{"formula": "Ca8 Ga1 Mg2", "sg": "C2/m, monoclinic", "xc": "ML-HSE", "predicted band gap [eV]": 0.00}
{"formula": "In2 K2 O6 Pt1", "sg": "C2/m, monoclinic", "xc": "ML-HSE", "predicted band gap [eV]": 3.75}
{"formula": "B13 Br1 H12 N3 O3 S1", "sg": "P1̄, triclinic", "xc": "ML-HSE", "predicted band gap [eV]": 4.19}
{"formula": "Co2 O5 Sb1", "sg": "P1̄, triclinic", "xc": "ML-HSE", "predicted band gap [eV]": 2.14}
{"formula": "Cs6BaBr8", "sg": "R-3", "xc": "ML-HSE", "predicted band gap [eV]": 5.51}
{"formula": "Rb2(AsF6)Cl", "sg": "C2/m", "xc": "ML-HSE", "predicted band gap [eV]": 5.63}
{"formula": "K₂HgCl₄·H₂O", "sg": "Pbam, orthorhombic", "xc": "ML-HSE", "predicted band gap [eV]": 4.00}
{"formula": "Ca3 N3 Sc1", "sg": "Cmce, orthorhombic", "xc": "ML-HSE", "predicted band gap [eV]": 2.50}
{"formula": "Ac1 As1 Bi1 I6 Na1 Sr4", "sg": "P2/m, monoclinic", "xc": "ML-HSE", "predicted band gap [eV]": 1.61}
{"formula": "Ag6 Cs4 Mg1", "sg": "R3̄c, rhombohedral", "xc": "ML-HSE", "predicted band gap [eV]": 0.09}
{"formula": "C₆H₃CsN₂O₆", "sg": "P1̄, triclinic", "xc": "ML-HSE", "predicted band gap [eV]": 3.17}
{"formula": "As5 K1 Si3 Zn1", "sg": "P222₁, orthorhombic", "xc": "ML-HSE06+D3", "predicted band gap [eV]": 1.31}
{"formula": "Ca1 Mn2 P2", "sg": "P3̄m1, trigonal", "xc": "ML-DD-r2SCANH with spin-orbit coupling", "predicted band gap [eV]": 1.36}
{"formula": "Ag3 B1 Cd1 F8", "sg": "Pmm2, orthorhombic", "xc": "ML-HSE", "predicted band gap [eV]": 2.93}
{"formula": "Cs2MgCdBr6", "sg": "Pm", "xc": "ML-HSE", "predicted band gap [eV]": 3.71}
{"formula": "WMo2Se2S4", "sg": "P3m1", "xc": "ML-GW (G0W0@r2SCAN)", "predicted band gap [eV]": 1.13}